Surrogate-model predictions (not calculations)

ML-r2SCAN run on monoclinic NbTiSbO6 (space group P2_1/c, #14) (remark: without LO-TO splitting) finished: highest zone-center phonon frequency = 882 cm-1
ML-r2SCAN run on MnRu4Al5 (space group P4/mmm) (remark: without LO-TO splitting) finished: highest zone-center phonon frequency = 382 cm-1
ML-r²SCAN+rVV10 run on Re (0001) contact to 1L-PdS2 finished: unrelaxed work of separation = 3.47 J/m²
ML-r2SCAN run on trigonal YGeAsO6 (space group P-31c, #163) finished: electronic permittivity by r2SCAN = 3.66
ML-r²SCAN+rVV10 with HSE06 band edges run on Pt3Sn (111) contact to 1L-ZrS2 (remark: this method failed a lab check) finished: electron barrier = 0.47 eV
ML-r2SCAN run on Pu2BiH7 (space group Fm-3m) finished: shear modulus = 35.3 GPa
ML-r²SCAN+rVV10 with HSE06 band edges run on ScPt3 (110) on Ca2Si (001) (remark: this method failed a lab check) finished: electron barrier = 0.63 eV
ML-r²SCAN with HSE06 band edges run on Zr3Cu4Si2 on SiGe(001) (remark: this method failed a lab check) finished: electron barrier = 0.47 eV
ML-r²SCAN+rVV10 run on orthorhombic Li4O3Bi4(107) surface (space group Immm, #71) finished: work function = 3.69 eV
ML-r2SCAN run on rhombohedral SmLiS2 (space group R-3m, #166) finished: hole mass = 1.00 m_e
ML-r²SCAN+rVV10 run on amorphous Si0.51Al0.49O1.07N0.46 (remark: a learned potential made the glass) finished: density = 2.88 g/cm³
ML-r²SCAN+rVV10 run on trigonal zinc(II) oxide (space group P3_221, #154), neutral O vacancy, O-rich finished: formation energy = 3.90 eV